Surrogate-model predictions

When NaRhO2 (10-14) [R-3m] with a SnTe (100) [Fm-3m] overlayer is calculated with estimated r²SCAN+rVV10, the separation work is 1.04 J m-2. When YN (100) [Fm-3m] with a ZrO2 (110) [Fm-3m] overlayer is calculated with estimated r²SCAN+rVV10, the separation work is 2.03 J m-2. When LaPt2 (111) [Fd-3m] with a Pd (100) [Fm-3m] overlayer is calculated with estimated r²SCAN+rVV10, the separation work is 3.95 J m-2. When P4/mmm TiAl(001) on I41/a SrWO4(001) is calculated with estimated r²SCAN+rVV10 (remark: this method failed a lab check: work of separation), the separation work is 1.94 J m-2. When K2HgO2 (001) [I4/mmm] with a CuInS2 (101) [I-42d] overlayer is calculated with estimated r²SCAN+rVV10, the separation work is 0.28 J m-2. We ran estimated r²SCAN+rVV10 on P-3m1 SiTe2(0001) on P6222 NbSi2(0001) and found that its separation work is 1.42 J m-2. We ran estimated r²SCAN+rVV10 on CaIr2P2 (10-10) [P3_221] with a Co2B (110) [I4/mcm] overlayer (remark: this method failed a lab check: work of separation) and found that its separation work is 2.74 J m-2. We ran estimated r²SCAN+rVV10 on Cu3Au (111)/wurtzite-structured BeO (10−10) (remark: this method failed a lab check: a work of adhesion's change between two substrates) and found that its ideal work of separation (W_sep) is 0.64 J m-2. We ran estimated r²SCAN+rVV10 on Li2PdO2 (011) [Immm] with a Ti2AlN (0001) [P6_3/mmc] overlayer (remark: this method failed a lab check: work of separation) and found that its separation work is 5.13 J m-2. We ran estimated r²SCAN+rVV10 on ZrO2 (111) [Fm-3m] with a WSe2 (0001) [P6_3/mmc] overlayer and found that its separation work is 0.36 J m-2. We ran estimated r²SCAN+rVV10 on Si (100) [Fd-3m] with a Si3Ge (110) [P-4m2] [diamond structure (100)] overlayer and found that its separation work is 2.04 J m-2. When Pm-3m TaIr3(100) on I4/mcm Ta2Si(101) is calculated with estimated r²SCAN+rVV10, the separation work is 5.42 J m-2. When Li2Se (111) [Fm-3m] with a Ni (111) [Fm-3m] overlayer is calculated with estimated r²SCAN+rVV10 (remark: this method failed a lab check: work of separation), the separation work is 0.81 J m-2. When Ag2BaGeS4 (110) [I-42m] with an YSi2 (101) [I4_1/amd] overlayer is calculated with estimated r²SCAN+rVV10 (remark: this method failed a lab check: work of separation), the separation work is 1.48 J m-2. We ran estimated r²SCAN+rVV10 on AgCuS (010) [Cmcm] with a CsAgO (110) [I4/m] overlayer and found that its separation work is 0.41 J m-2. We ran estimated r²SCAN+rVV10 on Fm-3m YB12(111) on Pnma BaI2(001) (remark: this method failed a lab check: work of separation) and found that its separation work is 0.43 J m-2.